# Surrogate-model predictions for materials that may not exist (not first-principles results)

crystalline TcW on top of amorphous Al2O3 by ML-r2SCAN (remark: a learned potential made the glass) -> work of separation with slabs frozen at the interface geometry 2.3 J/m2
TiO2-terminated SrTiO3 (001) (cubic perovskite type) covered by W (110) by ML-r²SCAN+rVV10 with HSE06 band edges -> Schottky barrier Φn 0.2 eV
(100)-oriented orthorhombic Fe5CoGaGe surface [Amm2] by ML-r2SCAN -> electron work function 4.5 eV
amorphous Hf0.59Ta0.28Lu0.13O2.075 by ML-r²SCAN+rVV10 (remark: a learned potential made the glass) -> ΔE_form -3.5 eV per atom
Ag2S2O5 [P21/m] by ML-r2SCAN -> hole mass 2.1 mₑ
rhombohedral Sc3MgIr4 [R-3m] by ML-r2SCAN -> incompressibility 176 GPa
Ga0.875In0.125As/Ga0.6875In0.3125P interface grown on GaP(001) by ML-HSE06 with spin–orbit coupling (remark: this method failed a lab check) -> electron barrier from In0.125Ga0.875As into In0.3125Ga0.6875P 0.2 eV
NbIr3 on AlP(001) by ML-r2SCAN -> specific interface energy γi 1.1 J/m2
rhombohedral Al16V21N40 [R-3m] by ML-PBEsol -> incompressibility 302 GPa
orthorhombic Sc3B4Mo4P4N3 [Cmcm] by ML-r2SCAN -> incompressibility 226 GPa
orthorhombic Zn2SnO4 (001) [spinel (100)]/hexagonal CuScO2 (11-20) interface by ML-r²SCAN+rVV10 (remark: this method failed a lab check) -> work of separation 1.7 J/m2
aluminum (Al), calcium dissolved at low concentration by ML-r2SCAN -> heat of solution ΔH_sol from the pure element 0.3 eV
monoclinic GaSb2Br8O2F [C2/m] by ML-r²SCAN+rVV10 -> predicted E_gap 1.4 eV
orthorhombic NaTlS [Pnma] by ML-r²SCAN+rVV10 -> hole mass 0.7 mₑ
Sc2Fe5GaPd2 [P4/mbm], (100) surface by ML-r2SCAN -> electron work function 3.9 eV
tetragonal C3H3N3O2 [I-4m2] by ML-r²SCAN+rVV10 -> electron effective mass m* 4 mₑ
tetragonal NaIn16Ag7P8S16 [I-4m2], 300 K by ML-r²SCAN+rVV10 -> lattice thermal conductivity without isotope scattering 0.8 W m⁻¹ K⁻¹
largely disordered RuHf on amorphous ZrO2 with 2 O/nm² between them by ML-r2SCAN (remark: a learned potential made the glass; this method failed a lab check) -> effective work function (EWF) 3.7 eV
monoclinic La2NiZn [P21/m] by ML-PBEsol -> predicted E_gap 0.0 eV
TiAl2/diamond (110) by ML-r2SCAN -> specific interface energy γi 3.2 J/m2
amorphous Si54Ca46 oxynitride with 27% N by ML-r²SCAN+rVV10 (remark: a learned potential made the glass) -> ΔE_form -2.7 eV per atom
amorphous Si0.82Ca0.18O1.82 by ML-r²SCAN with HSE06's shift (remark: a learned potential made the glass; this method failed a lab check) -> predicted band gap energy by the Tauc method 6.9 eV
(010)-oriented monoclinic Rb3LuF6 surface [P21/c] by ML-r2SCAN -> E_surf 0.3 J/m2
monoclinic TlCaScBr6 [Pm] by ML-r²SCAN+rVV10 -> shear modulus 7 GPa